Estimated by a model fitted to DFT

{"compound": "ferroelectric orthorhombic HfO2", "system": "Ti at a site normally held by Hf as a nearest neighbour of Lu occupying one Hf site", "method": "ML-predicted HSE06", "binding energy, neutral complex from neutral partners [eV]": 0.24}
{"compound": "β-Ga2O3", "space_group": "C2/m", "system": "Li on Ga's site next to interstitial Cu", "method": "ML-predicted HSE06", "remark": "shallow levels aren't counted", "thermodynamic charge transition level (+1/0) from the valence band [eV]": 1.13}
{"compound": "zinc-blende InP", "system": "substitutional arsenic on the indium sublattice paired with oxygen at a phosphorus site", "method": "ML-predicted HSE06", "remark": "shallow levels aren't counted", "+1/0 transition level relative to the CBM (downward) [eV]": 0.16}
{"compound": "4H-SiC", "system": "first-neighbour pair formed by Zn substituting for C and B on the C sublattice", "method": "ML-predicted HSE06", "binding energy for all-neutral constituents [eV]": 1.29}